Rough figures, taken from calculations and perturbed at random

A gallium interstitial in wurtzite GaN was studied in approximate HSE06, where its +2/+1 level relative to the VBM equals 1.58 eV.

The N_As substitutional defect next to one Se atom in place of a host As atom in zinc-blende GaAs in F-43m was studied in approximate HSE06 (remark: the host may rearrange around N_As–Se_As(-1)), where its ε(+1/-1) referenced to the valence band edge equals 1.12 eV.

Be at a site normally held by B and B on the N sublattice side by side in bulk hexagonal BN was studied in approximate HSE06 (remark: B_N–Be_B(+3) may not be converged; B_N–Be_B(+1) may not be converged), where its transition level above valence band (+3/+1) equals 1.28 eV.

The nearest-neighbour pair of the C-on-O substitution and a single Ti atom replacing Hf in HfO2 in Pca21 was studied in approximate HSE06 (remark: the host may rearrange around C_O–Ti_Hf(+6); C_O–Ti_Hf(+6) may not be converged; the host may rearrange around C_O–Ti_Hf(+4)), where its location of ε(+6/+4) above the valence band edge equals 2.58 eV.

The Cl-on-S substitution as a nearest neighbour of O substituting for S in 2H-WS2 was studied in approximate HSE06 (remark: at or just beyond a band edge in HSE06), where its transition level for 0/-1 relative to the VBM equals 1.64 eV.

A complex of a single Se atom replacing S and one Ti atom in place of a host Mo atom at nearest-neighbour separation in 2H-MoS2 in P63/mmc was studied in approximate HSE06, where its 0/-1 level, VBM-referenced equals 0.12 eV.

Within approximate HSE06, Al on Hf's site next to Ti on Hf's site in HfZrO4 in Pc (an ordered alloy) (remark: Al_Hf–Ti_Hf can rearrange into a lower defect) is found to have a -1/-2 level relative to the VBM of 4.5 eV.

Cl on the C sublattice as a nearest neighbour of P on the Si sublattice in 4H-SiC in P63mc was studied in approximate HSE06, where its transition level above valence band (+3/+2) equals 0.51 eV.

Within approximate HSE06, a missing Al atom beside Si in place of one Al atom in alpha-Al2O3 in R-3c (remark: Si_Al–v_Al can rearrange into a lower defect) is found to have a ε(+1/0) referenced to the valence band edge of 1.75 eV.

Within approximate HSE06, the Ni_i defect and Sn on the Si sublattice side by side in c-Si (remark: Sn_Si–Ni_i(0) is lower with its parts further apart) is found to have a thermodynamic charge transition level (+1/0) from the valence band of 0.24 eV.

B at a site normally held by Si adjacent to a vacancy left by a missing O atom in HfSiO4 in I41/amd was studied in approximate HSE06, where its transition level above valence band (+2/+1) equals -0.49 eV.

Within approximate HSE06, C on As's site next to a vacancy of As in zinc-blende BAs (remark: C_As–v_As(0) can rearrange into a lower defect; at or just beyond a band edge in HSE06) is found to have a thermodynamic charge transition level (+1/0) from the valence band of 0 eV.